Estimated by a model fitted to DFT

Crystal	Space group	System	Functional	Remark	Result
β-Ga2O3	-	migration of the Cr interstitial, +1 charge state	estimated r²SCAN	-	migration barrier 0.39 eV
wurtzite ZnO	P63mc	Cu on Zn's site next to Hf on Zn's site	ML-HSE	-	binding energy of the complex for neutral defects (positive if bound) 0.81 eV
Si	Fd-3m	B migration by the vacancy mechanism, diamond-cubic, on Si's site, paired with a vacancy of Si, charge -2	surrogate r²SCAN	-	migration barrier 2.25 eV
periclase (MgO)	-	I-vacancy pair (I(O)–V(Mg))	estimated HSE	shallow levels aren't counted	trap depth E_c − E_t (2+/+) 5.7 eV
cubic GaSb	-	complex formed by a S-for-Sb substitution and vanadium in an interstitial position	estimated HSE	shallow levels aren't counted	trap depth E_c − E_t (0/-) 0.04 eV
m-HfO2	-	B-F pair (B(Hf)–F(i))	estimated HSE	shallow levels aren't counted	trap level E_t − E_v (2-/3-) 5.52 eV
h-BN	-	complex formed by In incorporated on the B sublattice and Cu incorporated on the B sublattice	ML-estimated HSE	-	binding energy of the complex for Cu(B)[0] + In(B)[0] → (Cu(B)–In(B))[0] (positive if bound) 0.99 eV
alpha-Ge	-	Pd-O pair (Pd(Ge)–O(i))	surrogate HSE	-	binding energy of the complex for neutral defects (positive if bound) 0.54 eV
4H-SiC	P6_3mc	Ga-Sn pair (Ga(C)–Sn(C))	ML-HSE	-	binding energy of the complex for Fermi level at the conduction band minimum (positive if bound) -0.15 eV
alpha-quartz SiO2	P3_221	Ga-Sb pair (Ga(Si)–Sb(Si))	ML-HSE	-	binding energy of the complex for Fermi level at the conduction band minimum (positive if bound) -0.69 eV
rutile SnO2	P42/mnm	Mn on Sn's site next to Ta on Sn's site	surrogate HSE	shallow levels aren't counted	trap level E_t − E_v (2+/+) 0.64 eV
α-Al2O3	-	Zn-Be pair (Zn(Al)–Be(i))	ML-estimated HSE	-	binding energy of the complex for Fermi level at the conduction band minimum (positive if bound) 0.4 eV
orthorhombic Si2N2O	-	migration of the Ga interstitial, +3 charge state	surrogate HSE	-	migration barrier 0.72 eV
wurtzite AlN	-	Ca-Na pair (Ca(Al)–Na(i))	estimated HSE	-	binding energy of the complex for neutral defects (positive if bound) 5.36 eV
ceria (CeO2)	Fm-3m	In on Ce's site next to P on Ce's site	ML-estimated HSE	-	binding energy of the complex for In(Ce)[-] + P(Ce)[-] → (In(Ce)–P(Ce))[2-] (positive if bound) 0.29 eV
zinc blende ZnS	F-43m	As-Na pair (As(Zn)–Na(Zn))	ML-predicted HSE	-	binding energy of the complex for As(Zn)[+] + Na(Zn)[-] → (As(Zn)–Na(Zn))[0] (positive if bound) 0.65 eV